Crystal  Space group  System  Method  Remark  Result
Al₃GaAs₂P₂  I4̄2m  -  ML-DFT (r2SCAN)  -  hole effective mass 0.5 m₀
Tb₂PtZn  Fm3̄m  -  ML-DFT (PBEsol)  -  bulk modulus K 95 GPa
MgSc₂O₄  Fd3̄m  (111) surface, from the bulk band edges  ML-DFT (r2SCAN)  -  ionisation energy 4.4 eV
CaZr(SO₄)₃  R3c  -  ML-DFT (r2SCAN)  -  static dielectric constant 7
Na4WSe4S  Pna21  -  ML-DFT (r2SCAN)  -  hole effective mass 2.5 m₀
Rb₂ZnSnSe₄  C2/c  -  ML-DFT (r2SCAN)  -  enthalpy of formation -1.0 eV per atom
Pd₂Mo₃O₁₂  Cmm2  (010) surface  ML-RPBE  -  E_ads(O) from RPBE 3.0 eV
BaCa3Sc2Ta2O12  Pn-3  -  ML-DFT (r2SCAN)  -  ε_inf 4.4
ZrPd₃–Ga₂AsSb(001) interface  -  -  ML-r2SCAN with HSE06 band edges  this method failed a lab check  n-SBH 0.2 eV
a-Si₀.₉₁La₀.₀₉O₁.₄₇N₀.₃₂  -  -  ML-DFT (r2SCAN)  a learned potential made the glass  formation energy E_f -2.6 eV per atom
Cs₂CF₆  P3̄m1  -  ML-DFT (r2SCAN)  -  electron effective mass 0.6 m₀
fcc Mg  -  Ta as a dilute alloying solute  ML-DFT (r2SCAN)  -  enthalpy of dissolution of the solute from its elemental form 1.5 eV
a-Ge₃₁Sb₁₅S₅₄ (at.%)  -  -  ML-r2SCAN+rVV10  a learned potential made the glass  ΔE_f -0.2 eV per atom
a-ZrO₂–Al₂O₃–La₂O₃ (74.2 mol% ZrO₂, 15.7 mol% Al₂O₃, 10.1 mol% La₂O₃)  -  -  ML-r2SCAN+rVV10  a learned potential made the glass  E 127 GPa
Sc in Cu at 800 K  -  -  ML-DFT (r2SCAN)  -  Gibbs free energy of grain boundary segregation -0.8 eV
Be₂Sb₅P₅Se₂  Pmn2₁  -  ML-hybrid DFT (HSE06)  -  predicted bandgap energy 0.5 eV